| crystal | symmetry | case | theory | work function [eV] |
|---|---|---|---|---|
| (0001) Ta4C3 surface | R3m, No. 160 | - | ML-r2SCAN+rVV10 | 5.0 |
| NbSc2Ge2 | Fddd | (100) surface | ML-r2SCAN | 3.9 |
| (20-21) CaYGaSiTe2 surface | P-62m, No. 189 | - | ML-r2SCAN+rVV10 | 4.1 |
| (10-10) Lu4AlPt3 surface | P6_3/mmc, No. 194 | - | ML-r2SCAN+rVV10 | 3.5 |
| (110) MnHf4N5 surface | I4/m, No. 87 | - | ML-r2SCAN | 2.5 |
| Co4Nb2O | I4/mmm | (001) surface | ML-r2SCAN+rVV10 | 4.2 |
| (01-12) Li2PtNb2 surface | P-3m1, No. 164 | - | ML-r2SCAN | 3.4 |
| (111) NaCa2Si3 surface | Cmcm, No. 63 | - | ML-r2SCAN | 3.2 |
| (001) Ca5LaS6 surface | C2/m, No. 12 | - | ML-r2SCAN+rVV10 | 2.7 |
| Rb3Ga2P2 | Immm | (001) surface | ML-r2SCAN+rVV10 | 1.7 |
| (102) V5B2P surface | I4/mcm, No. 140 | - | ML-r2SCAN | 4.3 |
| (411) Ca3Ru4Ge4 surface | Immm, No. 71 | - | ML-r2SCAN | 3.7 |
| LaCu2Ga | R-3m | (01-15) surface | ML-r2SCAN+rVV10 | 3.3 |
| (210) La3Co surface | Pnma, No. 62 | - | ML-r2SCAN | 2.8 |
| (0001) LiNb4S8 surface | R3m, No. 160 | - | ML-r2SCAN+rVV10 | 5.1 |
| Sr3Fe2H9 | I4/mmm | (112) surface | ML-r2SCAN | 2.5 |
| (010) Hf2IrMg3 surface | Ama2, No. 40 | - | ML-r2SCAN | 3.4 |
| (113) Ca9Ni4As4S6 surface | P-4, No. 81 | - | ML-r2SCAN | 3.5 |
| (111) Co3HfPd surface | Pm-3m, No. 221 | - | ML-r2SCAN | 4.6 |
| (110) ZrIr4Al surface | F-43m, No. 216 | - | ML-r2SCAN | 4.6 |
| TiW2ZnC2 | P63/mmc | (10-10) surface | ML-r2SCAN | 4.2 |
| TiTa2Ir9 | P4/mmm | (110) surface | ML-r2SCAN | 4.5 |
| (110) Ga7In surface | Fm-3m, No. 225 | - | ML-LDA | 4.3 |
| Sc8N5 | C2/m | (001) surface | ML-r2SCAN | 4.0 |
| Zr2RuPt | Fm-3m | (110) surface | ML-r2SCAN | 3.9 |
| (11-20) Sn8Te7Se surface | R3m, No. 160 | - | ML-r2SCAN+rVV10 | 4.3 |
| (10-15) NbVGaC surface | P-6m2, No. 187 | - | ML-r2SCAN | 3.9 |
| (331) Rh2TiZn surface | Fm-3m, No. 225 | - | ML-PBEsol | 4.3 |
| Zr12Mn3Os8Rh9 | P4/mmm | (110) surface | ML-r2SCAN | 4.3 |
| (10-11) Bi2Au2Cu6Zn9 surface | R-3m, No. 166 | - | ML-r2SCAN | 4.4 |
| (001) Ge24Se5 surface | Imm2, No. 44 | - | ML-r2SCAN | 4.9 |
| ThIrGe3 | Pbcm | (010) surface | ML-r2SCAN | 4.3 |